# Approximate values from a learned model for materials that may not exist

compound & space group & system & theory & result \\
\hline
Ca4Bi4Pt6IBr3O20 & P4mm & - & ML-r2SCAN shifted to the HSE06 gap+SOC & direct absorption onset at α = 1 μm⁻¹ 1.85 eV \\
Cr2O6Tc & P-31m & neutral vacancy on the O sublattice (V_O) & ML-r2SCAN & vacancy-induced change in total magnetic moment 1.023 μB \\
Ni5Pd20Y3Zr2 & C2/m & - & ML-r2SCAN & lowest bulk plasmon energy 9.1 eV \\
BaCo6Pt6Sn6 & P-3 & - & ML-r2SCAN & μ_0M 0.283 T \\
SrZr3CS5 & Amm2 & - & ML-r2SCAN & B/G 1.88 \\
CK2O6P2Sc & C2/m & - & ML-r2SCAN+U & dE_g/dP 29 meV/GPa \\
CrO48Ti23 & Pmmm & - & ML-r2SCAN+U shifted to the HSE06 gap & optical anisotropy Δn in the long-wavelength limit 0.131 \\
AgGeTe4Y & I-4 & evaluated at temperature T = 300 K & ML-r2SCAN+rVV10 & Wigner coherence term as a percentage of total κ_L 11.0 \\